Machine-learning estimates, not calculations

Crystal; Method; Remark; Work of separation [J/m²]
film of Cr3C(001) on MoSi2(001); ML-predicted r2SCAN+rVV10; -; 4.79
film of NiGe(001) on TaC(100); ML-predicted r2SCAN+rVV10; -; 1.86
film of MgIn2S4(100) on WO3(001); ML-predicted r2SCAN+rVV10; -; 0.94
ZrN(001)–Na(110) interface; ML-predicted r2SCAN+rVV10; this method has passed no lab check, and failed one on pairs that react; 0.74
film of LaCuO3(01-12) on cubic LaAlO3(100); ML-predicted r2SCAN+rVV10; this method failed a lab check: work of separation; 3.17
Al(111) on MgF2(101) (rutile structure); ML-predicted r2SCAN+rVV10; this method failed a lab check: a work of adhesion's change between two substrates; 0.33
film of TmIn3(110) on TiH2(101); ML-predicted r2SCAN+rVV10; -; 1.57
film of rhombohedral BaTiO3(11-20) on Li2S(110); ML-predicted r2SCAN+rVV10; -; 1.23
film of hexagonal NbN(10-12) on LiPd(10-10); ML-predicted r2SCAN+rVV10; -; 3.32
film of Li(110) on ZnSnSb2(110); ML-predicted r2SCAN+rVV10; this method failed a lab check: work of separation; 1.48
film of Se(10-10) on Sb2Te3(0001); ML-predicted r2SCAN+rVV10; -; 0.25
film of PdTe(10-10) on CuGaS2(101); ML-predicted r2SCAN+rVV10; this method failed a lab check: work of separation; 0.62
Cmmm BiTi8O7(010) on R-3m LiRhO2(0001); ML-predicted r2SCAN+rVV10; this method failed a lab check: work of separation; 0.77
film of Ti3SiC2(0001) on ZrB12(100); ML-predicted r2SCAN+rVV10; -; 5
Pmmn Cu3Al(100) on P6/mmm AlB2(0001); ML-predicted r2SCAN+rVV10; -; 2.81
film of ZrB2(11-20) on LuNbO4(010); ML-predicted r2SCAN+rVV10; this method failed a lab check: work of separation; 1.49
Pm-3m RuAl(110) on P42/mnm RuO2(101); ML-predicted r2SCAN+rVV10; -; 3.12
R-3c Al2O3(0001) on P42/mnm ZnF2(101); ML-predicted r2SCAN+rVV10; -; 1.2
Pm-3m LaCd(100) on P-421c Pd4S(001); ML-predicted r2SCAN+rVV10; -; 4.13
film of Cu(110) on Yb(111); ML-predicted r2SCAN+rVV10; -; 2.72
film of TeO2(110) on RbLuS2(0001); ML-predicted r2SCAN+rVV10; -; 0.96
film of AlGaN2(100) [wurtzite (11-20)] on SeO2(100); ML-predicted r2SCAN+rVV10; -; 1.05
film of Ir4Si5(001) on MgGeAs2(100); ML-predicted r2SCAN+rVV10; this method failed a lab check: work of separation; 2.14
film of VIr3(100) on NbP(001); ML-predicted r2SCAN+rVV10; -; 5.27
film of Nb3Pt(100) on Ti5Si3(10-10); ML-predicted r2SCAN+rVV10; -; 4.48
film of Fe(100) on Ti3Al(10-10); ML-predicted r2SCAN+rVV10; -; 4.76
film of Y2MoO6(100) on CaCN2(01-12); ML-predicted r2SCAN+rVV10; -; 0.93
Fd-3m TiW(111) [bcc (111)] on Pm-3m CoGa(110); ML-predicted r2SCAN+rVV10; -; 3.78
Al(111) on LaGaO3(100) (orthorhombic perovskite structure); ML-predicted r2SCAN+rVV10; this method failed a lab check: a work of adhesion's change between two substrates; 1.36
rutile-structured SiO2(100)–Al(001) interface; ML-predicted r2SCAN+rVV10; this method failed a lab check: a work of adhesion's change between two substrates; 0.36
film of OsP2(010) on LiCl(100); ML-predicted r2SCAN+rVV10; -; 0.31
MoB2(10−14)–Sb(0001) interface; ML-predicted r2SCAN+rVV10; this method has passed no lab check, and failed one on pairs that react; 1.19